{"compound": "Ta(110) [Im3̄m]/Pr₂O₂S(0001) [P3̄m1], lattice match 3", "method": "ML-r²SCAN+rVV10", "remark": "this method failed a lab check", "work of interfacial separation [J m-2]": 1.91}
{"compound": "HfZr3O8", "space_group": "I-42m", "system": "O vacancy, in the growth that favours it most", "method": "ML-r²SCAN with HSE06 band edges", "remark": "further charges may be stable", "formation energy with the Fermi level at midgap [eV]": -1.74}
{"compound": "HfRhP", "space_group": "Pnma", "method": "ML-DFT (PBEsol)", "incompressibility [GPa]": 224}
{"compound": "Sc₃TeS₂", "space_group": "Immm, #71", "method": "ML-DFT (PBEsol)", "incompressibility [GPa]": 91}
{"compound": "Y₆HfSi₂S₁₄", "space_group": "P1, #1", "system": "at 300 K", "method": "ML-DFT (r2SCAN)", "isotopically pure lattice thermal conductivity [W m-1 K-1]": 1.64}
{"compound": "Fm-3m Au(111) on Pbcn MgTe2O5(010)", "method": "ML-r²SCAN+rVV10 with HSE06 band edges", "remark": "this method failed a lab check", "φ_Bn [eV]": 1.63}
{"compound": "N₁₂H₃₂Cl₂NiO₄S₆", "space_group": "P1̄, #2", "method": "ML-r²SCAN+rVV10", "m_h* [m_e]": 14.2}
{"compound": "a-SiO₂–Al₂O₃–Sc₂O₃ (71 mol% SiO₂, 18.7 mol% Al₂O₃, 10.3 mol% Sc₂O₃)", "method": "ML-DFT (r2SCAN)", "remark": "a learned potential made the glass", "energy of formation (E_form) [eV/atom]": -3.08}
{"compound": "W₃O₈I₂", "space_group": "C2/c, #15", "method": "ML-DFT (r2SCAN)", "static k value": 22.8}
{"compound": "a-Ga₀.₉₂Al₀.₀₈O₀.₇₅N₀.₅", "method": "ML-DFT (r2SCAN)", "remark": "a learned potential made the glass", "estimated E_gap (incl. tail states) [eV]": 2.35}
{"compound": "KSrCu2Te4", "space_group": "I4mm", "method": "ML-DFT (r2SCAN)", "ρ(300 K) [uOhm cm]": 30.6}
{"compound": "H-terminated diamond(100)/TiIr interface", "method": "ML-DFT (r2SCAN)", "energy per unit interface area [J m-2]": 2.13}
{"compound": "Dy6NiBi2", "space_group": "P-62m", "system": "(21-30) surface", "method": "ML-RPBE", "RPBE adsorption energy of H [eV]": -1.00}
{"compound": "Sr2RuH4", "space_group": "Cmcm", "method": "ML-hybrid DFT (HSE06)", "estimated E_gap [eV]": 1.58}
{"compound": "Co₂Sb₉ (111) surface", "space_group": "P2₁/c, #14", "method": "ML-DFT (r2SCAN)", "surface formation energy [J m-2]": 0.62}
{"compound": "Bi2Mg6O9", "space_group": "P-1", "method": "ML-DFT (r2SCAN)", "m_h* [m_e]": 1.45}